Estimates, from a fitted model

# ML-estimated thermal conductivity [W m⁻¹ K⁻¹]; ML-estimated Debye characteristic temperature [K]; ML-estimated atomic volume Ω [Å³]; ML-estimated melting point [kelvins]; ML-estimated bulk modulus [GPa]
Rb3(Co12H12)Br: 6.0 320 11.9 890 53
CeV4Sb12: 1.52 260 23 1300 81
NaBaF3: 2.69 350 15.6 1300 55
Al2NiS4 (Fd-3m): 3.00 380 17.7 1500 74
Y0.06Tb0.94: 7.1 170 32 1500 39.4
DyReMoO8: 1.90 290 15.7 1300 55
Ba0.1005Rh0.5695S2: 4.15 330 18.8 1100 61
IrGeS (P21/c): 14.9 410 16.4 1600 166
TbFe4As12: 2.92 410 16.7 1400 125
Bi1.98Sb0.02Se3: 1.17 180 28 980 40.7
LiGd0.31Lu0.69F4: 3.61 360 11.9 1200 82
SrZn1.98Cd0.02Sb2 (P-3m1): 1.91 220 27 1200 47.8
GeIr2H18C6F4: 1.78 230 9.8 370 13.3
Cs2WO4: 1.13 150 23 1100 22.3
KBeBi: 6.3 220 29 1000 27.8
Ca3.92Sr0.08ErB3O10: 2.32 500 12.4 1800 106
GaBr: 1.21 170 28 500 18.3
Gd0.06Sm1.94O2Se: 5.00 340 18.5 2300 107
CaPdBi: 16.9 200 24 1300 68
Mg2Si0.91Sn0.09: 4.95 550 22 1300 54
O2CuP (P-3m1): 2.42 340 12.9 790 40.3
In4S3Te3: 0.92 170 31 1000 25.1
Ho1.99Ni0.01O3: 8.5 390 14.8 2700 152
Sc2SnO4: 3.62 460 13.4 1800 125
In0.95Cu0.45Ag0.5Sn0.05Te2: 1.50 170 31 980 38.8
La2DyBrO4: 2.75 300 18.3 2200 78
Zn2Ga5AgSe8S2: 1.39 250 23 1300 48.3
As0.05Sb0.95: 11.8 210 30 780 40.5
Ca0.954Sr0.05Mg0.982Fe0.011Mn0.003C2O6: 5.2 570 10.7 1300 98
Ga0.97Sn0.03Se: 10.2 210 25 1200 34.3
OsSc3 (P42/mnm): 5.2 280 21 1700 92
PbS2: 1.46 210 24 1000 56